Estimates only: a machine-learned model predicted what each named method would give, and no value below is a calculation or measurement. Some random noise has been added.

Within the estimated DFT (r2SCAN) approximation, the relaxed work of adhesion for lithium niobate-structured LiTaO₃(101̄0) covered first with 11.4 atoms/nm² of B and then with Ir(001) (remark: not checked against measurements) takes the value about 1.7 J m-2.
Here the sequential binding energy (energy with which the preformed neutral cluster holds one further neutral interstitial) for a single W interstitial bound to a vacancy decorated with four B on adjacent substitutional sites in diamond-cubic Ge (Fd-3m) is given by estimated hybrid DFT (HSE06) as 5.1 eV.
What does estimated hybrid DFT (HSE06) give for the binding energy of the complex (neutral pair from neutral constituents, positive if bound) of the O_i–Ta_i pair in CuAu-I ordered In0.5Ga0.5As (an ordered alloy)? 2.07 eV.
If estimated hybrid DFT (HSE06) is used for the nearest-neighbour pair of the Co adatom and a single Ti adatom in ML MoTe₂ (remark: all defects neutral), the resulting binding energy is 0.7 eV.
For a complex of a substitutional strontium impurity and titanium in an interstitial position in Ge, estimated hybrid DFT (HSE06) gives the Eb (neutral pair from neutral constituents, energy released on pairing) as about 2.0 eV.
